PtSi₂As₄ (P3̄), at a temperature of 300 K by ML-r²SCAN+rVV10 => κ_L (isotopically pure) 23.1 W/m·K
interface of In₀.₃₁₂₅Ga₀.₆₈₇₅As₀.₀₆₂₅Sb₀.₉₃₇₅ with Ga₀.₅Al₀.₅P on InP(001) by ML-HSE06+SOC (remark: this method failed a lab check) => hole barrier from In₀.₃₁₂₅Ga₀.₆₈₇₅As₀.₀₆₂₅Sb₀.₉₃₇₅ into Al₀.₅Ga₀.₅P 1.24 eV
FIrAl₄Si₂ (P4/mmm), (001) surface by ML-r²SCAN => work function φ 4.48 eV
I4/mmm La2O2Te(101) on Pca21 Bi2MoO6(120) by ML-r²SCAN+rVV10 with HSE06 band edges => hole barrier from La₂O₂Te into Bi₂MoO₆ 2.32 eV
lead(II) oxide (001) covered by cobalt(0001) by ML-r²SCAN+rVV10 with HSE06 band edges => E_c − E_F at the interface 0.64 eV
TaFe (Pmna), (001) surface by ML-r²SCAN => work function φ 4.57 eV
Tl₃Zr on a-Al₂O₃ by ML-r²SCAN (remark: a learned potential made the glass) => W_sep (unrelaxed) 0.54 J/m²
orthorhombic ditungsten carbide (010)/orthorhombic distrontium germanide (010) contact by ML-r²SCAN+rVV10 with HSE06 band edges (remark: this method failed a lab check) => E_c − E_F at the interface 0.29 eV
NaBeInMoN₄ (Pc) by ML-HSE06 => predicted band gap E_g 3.09 eV
Li₃Zn₂SbO₆ (C2/m), platinum dopant on a lithium site, defect formation energy minimized over growth conditions by ML-r²SCAN with HSE06 band edges (remark: further charges may be stable) => formation energy for E_F in the middle of the band gap 2.07 eV
C₁₆H₂₀MnN₂O₁₈ (P1̄) by ML-r²SCAN+U+rVV10 => m_h* 15.4 m_0
non-crystalline Al₁₁Sb₁₇Se₄₄S₂₈ (at.%) by an ML model of a learned potential => ρ 4.11 g/cc
SrGaAlTe₄ (I222) by ML-r²SCAN+rVV10 (remark: without LO-TO splitting) => maximum zone-center phonon frequency (no LO-TO splitting) 328 cm-1
Sr₂ScGa₂ (C2/m) by ML-r²SCAN => bulk modulus B 34.3 GPa
Ba₃Zn₂Mo₄Ru₉ (P6̄) by ML-r²SCAN => bulk modulus B 94 GPa
Ca4Si3P3Ir3Pt9 (Pm) by ML-r²SCAN => heat of formation -0.98 eV per atom